Machine-learning estimates for materials that may not exist (not first-principles results).

| Compound | Space group | Case | Theory | Result |
|---|---|---|---|---|
| C$_{14}$H$_{12}$Br$_{4}$ | P$\bar{1}$ | ($\bar{1}$12) face | ML-r2SCAN+rVV10 | ionization energy 5.75 eV |
| Er$_{2}$Cr$_{2}$C$_{3}$ | C2/m | - | ML-r2SCAN, quasi-harmonic to first order | mean linear thermal expansion at 300 K by r2SCAN 6.5 10⁻⁶/K |
| Zr$_{3}$Co$_{7}$Pt$_{2}$ | R$\bar{3}$m | - | ML-r2SCAN | energy of formation -0.35 eV/atom |
| BeS | F$\bar{4}$3m | - | ML-r2SCAN | mean electron mass 0.38 m_e |
| K$_{2}$TlGdI$_{6}$ | P2$_{1}$/c | (010) face | ML-r2SCAN | ionization energy 6.24 eV |
| Rh (001) deposited on zinc blende-structured BAs (110) | - | - | ML-r2SCAN+rVV10 with HSE06 band edges | electron barrier 1.60 eV |
| Y3Pt | Pmmm | - | ML-PBEsol | phonon-limited resistivity at 300 K 142 μΩ cm |
| FrNpBr$_{6}$ | R$\bar{3}$m | - | ML-r2SCAN+rVV10 | estimated band gap 0.65 eV |
| Ag (001) deposited on spinel-structured MgGa$_{2}$O$_{4}$ (001) | - | - | ML-r2SCAN+rVV10 with HSE06 band edges | electron barrier 1.33 eV |
| Ca$_{6}$RhAg$_{2}$Au | P2$_{1}$/c | - | ML-r2SCAN | energy of formation -0.39 eV/atom |
| Rb$_{3}$PdO$_{2}$ | Pnnm | neutral O vacancy (V$_{O}$), O-rich | ML-r2SCAN | defect formation energy 2.91 eV |
| Ca$_{8}$Hf$_{3}$SiO$_{16}$ | I4$_{1}$/amd | - | ML-r2SCAN | mean electron mass 0.66 m_e |